Estimates, from a fitted model

For each compound: ML-estimated lattice thermal conductivity [W/mK]; ML-estimated enthalpy of formation [eV per atom]
Gd6Mn2Ca9Er3O30 2.24 -3.27
Nb0.32Mo0.48CoSb 4.34 -0.22
OsP0.05Sb1.95Te 1.80 -0.18
Nb0.85Co0.97Ni0.03Sb 3.95 -0.34
Ta0.81CoSb0.8As0.2 2.85 -0.35
Bi2Be2Y 8.4 -0.28
Ca3Si2P4 (P21/c) 3.29 -1.00
BiCoHf (F-43m) 8.6 -0.44
FeBi2Se2I4 0.64 -0.37
CeSn3Ru 2.40 -0.58
NiAgSb 1.50 -0.13
LaMoGe3 3.07 -0.56
LuPd0.91Rh0.09Sb 3.78 -1.12
InAs0.34Sb0.66 7.4 -0.19
Eu0.9312Ca0.0288Fe4Sb11.94 1.62 -0.22
In2TeOs 1.73 -0.12
B9Rh2 20.4 -0.22
Fe2MoIn 7.2 0.04
Al2Ba5Sb6 0.79 -1.00
Ag3SiAs7 0.94 -0.04
Cu0.01Bi1.88Yb0.12S3 0.81 -0.41
Yb0.6Ba0.4Cd2Sb2 1.22 -0.53
GeSbPS4 1.30 -0.33
Ni0.014Al0.686Co0.936Si0.364 13.9 -0.57